# Predictions of a model fitted to DFT for known or invented materials

Within ML-r2SCAN, CoInTaTi (P4mm) is found to have a reflectance (650 nm) of 52.3 %.
Within ML-r2SCAN, GaRh<sub>5</sub>Mo<sub>2</sub>B<sub>2</sub> (P4/mbm) is found to have a reflectance (650 nm) of 58.3 %.
Pt<sub>5</sub>Ir (Cmcm) was studied in ML-r2SCAN, where its reflectance (650 nm) equals 79.0 %.
ZnPd<sub>2</sub>La<sub>6</sub> (C2/m) was studied in ML-r2SCAN, where its reflectance (650 nm) equals 66.4 %.
Within ML-r2SCAN, Sn<sub>3</sub>AgBa<sub>2</sub> (Cm) is found to have a reflectance (650 nm) of 48.9 %.
Within ML-r2SCAN, SnZn<sub>2</sub>Y (Cmcm) is found to have a reflectance (650 nm) of 58.5 %.
ZnPd<sub>14</sub>Hf (P4/mmm) was studied in ML-r2SCAN, where its reflectance (650 nm) equals 66.3 %.
Pd2PbAl4 (C2/m) was studied in ML-r2SCAN, where its reflectance (650 nm) equals 64.4 %.
Within ML-r2SCAN, LiMn<sub>4</sub>Mo<sub>5</sub> (P4/mmm) is found to have a reflectance (650 nm) of 60.7 %.
Within ML-r2SCAN, Y4SbS2Cs (P2/m) is found to have a reflectance (650 nm) of 33.8 %.
Within ML-r2SCAN, CuIrMgP (F-43m) is found to have a reflectance (650 nm) of 46.3 %.
Within ML-r2SCAN, Zr<sub>2</sub>CaLaP<sub>4</sub> (P2/m) is found to have a reflectance (650 nm) of 37.7 %.